Approximate values from a learned model for known or invented materials (not calculations):

With ML-r2SCAN+rVV10, we obtain for Fm-3m Co2FeSi(100) on Fm-3m MgSe(100) (remark: this method failed a lab check) a separation work of 1.58 J m⁻².

With ML-r2SCAN+rVV10, we obtain for the (010) surface of AlSCl (Pca21) an ionization potential of 7.91 eV.

Calculations on C₁₄H₁₇N₅O (P1̄) with ML-r2SCAN+rVV10 yield an electron effective mass m* of 6.4 m0.

Calculations on monoclinic SrNb₂O₆ with ML-DFT (r2SCAN) yield a static k value of 34.3.

With ML-r2SCAN+rVV10, we obtain for a Ba₂GeBiP(101̄) slab (P2₁/m) a WF of 2.99 eV.

With ML-DFT (r2SCAN), we obtain for Ge₉Si₈₁Te₁₀ glass (at.%) (remark: a learned potential made the glass) an ε_s of 15.2.

With ML-r2SCAN+rVV10, we obtain for the (001) surface of CuYGa4Te8 (P-42m) (from the bulk band edges) an ionization potential of 5.05 eV.

Calculations on NaBiCd₂O₄ (I4̄) with ML-DFT (r2SCAN) (remark: without LO-TO splitting) yield a highest optical phonon frequency at Γ of 539 cm⁻¹.